| Compound | Symmetry | Theory | Hole–LO-phonon Fröhlich coupling α$_{h}$ |
|---|---|---|---|
| Ca$_{3}$Sr$_{3}$Te$_{4}$O$_{18}$ | P6$_{3}$/mmc, #194 | ML-r2SCAN | 6.4 |
| Zn4SSe3 | P-43m | ML-r2SCAN+rVV10 and r2SCAN | 0.88 |
| AlInCu$_{2}$S$_{4}$ | I$\bar{4}$, #82 | ML-r2SCAN | 0.75 |
| Pt$_{2}$As$_{7}$Br | C2/m, #12 | ML-r2SCAN+rVV10 and r2SCAN | 0.192 |
| AgMgGaTe3 | C2/m | ML-r2SCAN+rVV10 and r2SCAN | 0.61 |
| W$_{2}$HoTlO$_{8}$ | C2/c, #15 | ML-r2SCAN+rVV10 and r2SCAN | 4.6 |
| ordered CdSe$_{0.75}$S$_{0.25}$ | R3m, #160 | ML-r2SCAN | 1.09 |
| AlYCaO$_{4}$ | I4mm, #107 | ML-r2SCAN | 4.0 |
| AgLiB$_{2}$S$_{5}$ | Cmc2$_{1}$, #36 | ML-r2SCAN | 1.44 |
| BeZnS$_{2}$ | Cm, #8 | ML-r2SCAN | 0.93 |
| WY$_{4}$SeO$_{11}$ | P$\bar{1}$, #2 | ML-r2SCAN | 6.4 |
| LuZnLiSe$_{3}$ | Cm, #8 | ML-r2SCAN+rVV10 and r2SCAN | 1.47 |
| Mg2CaO4 | Imma | ML-r2SCAN+U | 5.1 |
| AsP5 | Cm | ML-r2SCAN+rVV10 and r2SCAN | 0.0252 |
| Ta$_{2}$TiO$_{7}$ | Pnma, #62 | ML-r2SCAN | 4.1 |
| Al$_{3}$Si$_{3}$As$_{2}$PC$_{3}$ | Cmmm, #65 | ML-r2SCAN | 0.291 |
| Ga$_{2}$CrAlB$_{4}$O$_{12}$ | P$\bar{1}$, #2 | ML-r2SCAN | 4.6 |
| SiAs4Se8 | F-43m | ML-r2SCAN+rVV10 and r2SCAN | 0.81 |
| SiSn$_{3}$Ge$_{8}$Te$_{16}$ | P2$_{1}$/c, #14 | ML-r2SCAN+rVV10 and r2SCAN | 0.45 |
| In2BP3O12 | P63/m | ML-r2SCAN | 8.5 |
| Ni$_{3}$Ti$_{3}$Sb$_{4}$ | I$\bar{4}$3d, #220 | ML-r2SCAN | 0.305 |
| CaMgTe$_{2}$ | I$\bar{4}$2d, #122 | ML-r2SCAN+rVV10 and r2SCAN | 1.80 |
| Li2BeSiS4 | I-4 | ML-r2SCAN | 1.36 |
| Ga$_{2}$CuO$_{4}$ | Imma, #74 | ML-r2SCAN | 3.3 |
| KRaAsS4 | P21/m | ML-r2SCAN+rVV10 and r2SCAN | 4.1 |
| Ba3Al5In3P10 | P1 | ML-r2SCAN+rVV10 and r2SCAN | 1.04 |
| AlCd$_{2}$LiTe$_{4}$ | I$\bar{4}$, #82 | ML-r2SCAN | 0.88 |
| GeO | P212121 | ML-r2SCAN | 1.19 |
| GaBe$_{2}$PN$_{4}$ | I$\bar{4}$, #82 | ML-r2SCAN | 1.33 |
| ZnCaBaSb$_{2}$ | Cmc2$_{1}$, #36 | ML-r2SCAN+rVV10 and r2SCAN | 0.58 |
| Rb$_{2}$Se | P6$_{3}$/mmc, #194 | ML-r2SCAN+rVV10 and r2SCAN | 4.6 |
| BaTeO3 | Pnma | ML-r2SCAN+rVV10 and r2SCAN | 6.0 |